Estimates for ideal, clean interfaces

Calculations on tetragonal HfH2(112)/rhombohedral RbHoS2(10-11) with ML-estimated r²SCAN+rVV10 (remark: this method failed a lab check: work of separation) yield a work of separation of 1.1 J/m².
With ML-estimated r²SCAN+rVV10, we obtain for TaN(10-10) [P-6m2]/PbFCl-type LaSF(001) (remark: this method failed a lab check: work of separation) a work of separation of 0.49 J/m².
Calculations on Fm-3m TbTe(100) on I41/a ZrGeO4(001) with ML-estimated r²SCAN+rVV10 (remark: this method failed a lab check: work of separation) yield a work of separation of 1.18 J/m².
Calculations on orthorhombic NiSi(011)/hexagonal WC(10-10) with ML-estimated r²SCAN+rVV10 yield a work of separation of 3.08 J/m².
With ML-estimated r²SCAN+rVV10, we obtain for MoSi2-type TaNi2(110)/orthorhombic ZrPtGe(001) a work of separation of 4.04 J/m².
Calculations on monoclinic Nb2Se(001)/fcc Ni(111) with ML-estimated r²SCAN+rVV10 yield a work of separation of 2.48 J/m².
With ML-estimated r²SCAN+rVV10, we obtain for hexagonal ZrB2(10-11)/cubic Dy2O3(110) (remark: this method failed a lab check: work of separation) a work of separation of 1.76 J/m².
With ML-estimated r²SCAN+rVV10, we obtain for P-3m1 SnS2(0001) on Fm-3m Mg2Ge(110) a work of separation of 0.76 J/m².
With ML-estimated r²SCAN+rVV10, we obtain for cubic YbHg(111)/bcc V(110) a work of separation of 2.48 J/m².
Calculations on cubic Nb3Pt(110)/rhombohedral RbTbS2(10-14) with ML-estimated r²SCAN+rVV10 (remark: this method failed a lab check: work of separation) yield a work of separation of 1.73 J/m².
Calculations on trigonal Ni2In3(10-10)/delafossite PtCoO2(0001) with ML-estimated r²SCAN+rVV10 yield a work of separation of 4.33 J/m².
Calculations on cubic ScAl3(100)/cubic Si(100) with ML-estimated r²SCAN+rVV10 (remark: this method failed a lab check: work of separation) yield a work of separation of 2.15 J/m².